These calculated values have been blurred a little, so none is exact.

We report the approximate r2SCAN+rVV10 with HSE06 band edges conduction band discontinuity ΔEc (positive if higher in the top layer) for WTeS on PtS2 as -0.3 eV.
Question: For the 2D heterostructure ZrSSe/PtTe2 (remark: unreliable, as it has next to no gap), what is the conduction band discontinuity ΔEc (positive if higher in the top layer) in approximate r2SCAN+rVV10 with HSE06 band edges? Answer: -0.21 eV.
Approximate r2SCAN+rVV10 with HSE06 band edges predicts the conduction band discontinuity ΔEc (positive if higher in the top layer) for the 2D heterostructure YOI/Mo0.5W0.5Te2 to be about 1.0 eV.
The conduction band discontinuity ΔEc (positive if higher in the top layer) obtained with approximate r2SCAN+rVV10 with HSE06 band edges for the 2D heterostructure PtSeTe/MoSe2 is 0.6 eV.
In this work, the conduction band discontinuity ΔEc (positive if higher in the top layer) for the 2D heterostructure SbI3/MoSi2N4 at the approximate r2SCAN+rVV10 with HSE06 band edges level is -0.1 eV.
The approximate r2SCAN+rVV10 with HSE06 band edges value of the conduction band discontinuity ΔEc (positive if higher in the top layer) for the 2D heterostructure MgBr2/MoSTe is about 1.1 eV.
Approximate r2SCAN+rVV10 with HSE06 band edges conduction band discontinuity ΔEc (positive if higher in the top layer) for the 2D heterostructure In2Se3-tet/ZnPS3: -0.84 eV.
Our approximate r2SCAN+rVV10 with HSE06 band edges estimate of the conduction band discontinuity ΔEc (positive if higher in the top layer) for MgPSe3 on SnS is about -1.07 eV.
Going by approximate r2SCAN+rVV10 with HSE06 band edges, the conduction band discontinuity ΔEc (positive if higher in the top layer) for the 2D heterostructure In2Se3-tet/MoSeTe should be -0.26 eV.
For the conduction band discontinuity ΔEc (positive if higher in the top layer) for the 2D heterostructure ZrSeS/Mo0.5W0.5Se2, the approximate r2SCAN+rVV10 with HSE06 band edges value is about -1.4 eV.
Approximate r2SCAN+rVV10 with HSE06 band edges puts the conduction band discontinuity ΔEc (positive if higher in the top layer) for the 2D heterostructure PtO2/GeBi2Te4 at -0.12 eV.
Next is the 2D heterostructure WTeS/MoSeTe, where approximate r2SCAN+rVV10 with HSE06 band edges puts the conduction band discontinuity ΔEc (positive if higher in the top layer) at about -1.32 eV.
Approximate r2SCAN+rVV10 with HSE06 band edges conduction band discontinuity ΔEc (positive if higher in the top layer) for the 2D heterostructure phosphorene/BiI3: 0.39 eV.
